Learned estimates of DFT results for known or invented materials (not calculations).

ML-DFT (r2SCAN) run on scandium orthoaluminate (ScAlO3) in R-3c, (10-14)-oriented surface finished: surface energy = 1.47 J m-2
ML-r2SCAN with HSE06's shift run on amorphous Ir45Sr39W16 oxide (remark: a learned potential made the glass; this method failed a lab check) finished: estimated Tauc gap = 3.78 eV
ML-hybrid DFT (HSE06) run on K1 O6 Pa1 U1 in I4mm finished: high-frequency dielectric constant = 3.83
ML-DFT (r2SCAN) run on δ-YDS(210) slab in Pnma, from the bulk band edges finished: ionization potential (IP) = 7.53 eV
ML-DFT (r2SCAN) run on Al2 Mo13 in P3221 finished: G-modulus = 119 GPa
ML-r2SCAN+U run on Au1 Cl1 O2 Sr2(10-11) slab in R-3m finished: ionization potential (IP) = 5.05 eV
ML-r2SCAN+U run on Al1 Cu2 Fe1 O5 in Cmcm finished: estimated electronic band gap = 1.12 eV
ML-DFT (r2SCAN) run on ordered Zn0.75Cd0.25O in Pmn21 finished: CBM effective mass = 0.160 m_0